We used a machine-learned model to estimate what the named method would give for every value below; these are not calculations or measurements. Some random noise has been added.

Estimated segregation energy (minimum dopant energy over interface sites minus its energy within the semiconductor) for Cl at an interstitial site located at the Si(110)/Ca5Ge3 boundary (remark: an idealized interface) (ML-estimated r2SCAN meta-GGA): -7.2 eV.
The ML-estimated HSE06 hybrid DFT result for the binding energy E_b (neutral defects, energy released on pairing) of the Zr_i-Ba_Ga associate in 3C-GaP is 3.1 eV.
If you need the work of separation (relaxed, with the impurity staying on whichever surface gives the lower energy) for Sn(100) on YF3(001) with Al at 11.5 atoms per nm² trapped beneath the film (remark: this method failed a lab check: a work of adhesion's change between two substrates), ML-estimated r2SCAN+rVV10 gives 0.73 J/m^2.
Method: ML-estimated r2SCAN+rVV10; property: relaxed work of separation (impurity left on the energetically preferred surface); structure: Au(111) on VB(101) with 1.2e15 P atoms per square centimetre trapped beneath the film (remark: this method has passed no lab check, and failed one on pairs that react); value: about 0.8 J/m^2.
The ML-estimated HSE06 hybrid DFT prediction for the binding energy of the complex (neutral defects, energy released on pairing) of a molybdenum interstitial paired with a copper interstitial ($\mathrm{Mo_{i}}$–$\mathrm{Cu_{i}}$) in GaAs (gallium arsenide) is 0.72 eV.
If ML-estimated r2SCAN meta-GGA is used for W(110) bonded to N-terminated ε-TaN-structured TaN(11-21) with 5.0 B atoms per square nanometre in between (remark: not checked against measurements), the resulting interfacial work of separation (both surfaces relaxed, impurity retained by the one that binds it more strongly) is 3.4 J/m^2.
With the ML-estimated HSE06 hybrid DFT functional, the binding energy (positive if they attract) (between neutral defects) for niobium at an interstitial site next to vanadium at an interstitial site in θ-aluminum(III) oxide (No. 12) works out to 2.9 eV.
If ML-estimated r2SCAN meta-GGA is used for a single Fe interstitial at the buried interface of ScSi-covered Ge(100) (remark: an idealized interface), the resulting segregation energy (energy change on moving the dopant from inside the semiconductor to its most stable interface site) is -3.1 eV.
The value we adopt for the ML-estimated r2SCAN meta-GGA interface segregation energy (referenced to the dopant inside the semiconductor, negative if the best interface site attracts it) of the Ta2C/Si(100) heterointerface hosting an extra Sc atom between lattice sites (remark: an idealized interface) is -2.6 eV.
For a system consisting of interstitial Al next to interstitial Nb in rutile TiO2 (P42/mnm), the ML-estimated HSE06 hybrid DFT association energy (energy released on pairing) for neutral pair from neutral constituents is about -1.1 eV.
The short answer is that the ML-estimated HSE06 hybrid DFT association energy for neutral pair from neutral constituents (positive = bound) for a carbon-for-silicon substitution complexed with a beryllium-for-silicon substitution (C_Si–Be_Si) in zinc-blende SiGe (ordered alloy structure) is about 0.32 eV.
For Al on a host lattice site at the buried interface of LaSi-covered Ge(110) (remark: an idealized interface), the dopant segregation energy (positive if the dopant prefers the semiconductor interior to every interface site) expected from ML-estimated r2SCAN meta-GGA is 0.1 eV.
Using ML-estimated r2SCAN meta-GGA, we find that the work of separation (relaxed separated slabs minus the joined interface, per unit area, with the impurity on its preferred side) for the Cr(110)/VN(110) boundary decorated with N impurities at 1.3e15 cm⁻² (remark: not checked against measurements) is 2.4 J/m^2.
The predicted complex binding energy for neutral defects (positive means attraction) for Te on Ge's site next to interstitial Li in diamond-cubic Ge (Fd-3m), using ML-estimated HSE06 hybrid DFT, is 0.4 eV.
In ML-estimated r2SCAN meta-GGA, the relaxed separation work associated with Ru(0001) on rutile-structured TiO2(110) with 7.8 atoms/nm² of C trapped beneath the film (remark: not checked against measurements) is about 0.7 J/m^2.
Within the ML-estimated r2SCAN meta-GGA approximation, the interface segregation energy for the Pd (fcc)/Si(111) heterointerface hosting a single Ag interstitial (remark: an idealized interface) takes the value -2.0 eV.
If you need the association energy (neutral defects, isolated defects minus complex) for the Bi–H complex (Bi$_\text{N}$–H$_\text{i}$) in aluminum nitride (AlN), ML-estimated HSE06 hybrid DFT gives 0.6 eV.
